Estimates from a network trained on simulations for possibly hypothetical materials:

Calculations on hexagonal Ir2ScFe3O9 (P63/mcm) with ML-HSE06 yield an optical permittivity ε_opt of 7.00.